Estimates, from a fitted model

# ML-estimated average volume per atom [Å³]; ML-estimated formation enthalpy [eV/atom]; ML-estimated melting point [K]; ML-estimated Debye characteristic temperature [K]; ML-estimated bulk modulus K [GPa]
Tl2SiS3, 26.2 -0.64 814 150 21
Ho6Bi2Rh, 26.9 -0.75 1627 190 63
NaCN5O2, 12.88 -0.25 486 290 18
Na7AsN4, 15.16 -0.26 978 410 46
CaCuSi2, 18.15 -0.40 1282 460 80
Ba3SbSi23, 20.8 -0.18 1338 420 75
C24H12Cl3.8Br0.2N4O2S8 (P-1), 13.46 0.05 559 240 12
CdH10S2O8F4, 10.56 -1.27 441 270 18
MnH7C2NRe2O2, 10.28 -0.51 778 310 46
Fe1.98Mn0.02O3, 10.10 -1.71 1759 580 210
MgC9N, 9.59 0.04 1863 870 140
Rb2PbCl4, 33.9 -1.79 792 150 15
orthorhombic Ba4Ti1.3Pt1.7O10 (Cmce, orthorhombic), 14.82 -2.56 1855 330 110
Cs4Na2Ir6O15, 15.73 -1.26 1301 250 76
I3Mn2H5Si5N2O12, 15.39 -1.89 938 290 33
Cs3Mn12H12Br, 14.26 -0.23 1012 300 38
Na3TiO4F3, 12.49 -2.37 865 420 46
KCd2H3S2O10, 11.84 -1.57 925 330 43
Rb2Al4S7, 25.6 -1.52 1164 260 23
Li4Al3Ge3IO12, 14.34 -2.55 1583 450 72
Nb2As0.07CS0.93, 13.77 -0.91 2397 470 210
Pt0.95Pd0.05Cu2, 12.94 -0.12 1416 310 190
Ca5Sn3Ge4, 25.3 -0.59 1129 260 47
Rb7PWC3Cl4O2, 27.7 -1.34 819 160 18
Pr3AuO6, 15.06 -2.87 2055 340 140
Cs0.06K1.94SbF5, 17.67 -2.75 754 230 21
Li4Sc3Ge4, 16.99 -0.70 1521 430 68
K2MgCr1.92Co0.08H4O10, 12.46 -1.72 810 360 32
CeSbS5, 24.2 -1.02 1105 240 33
Ag4Pd2PtBr2Cl8, 23.4 -0.61 639 140 25
TbS2, 20.1 -1.97 1893 320 90
LiBa3.6Ca0.4B3N6, 16.67 -1.17 1474 310 66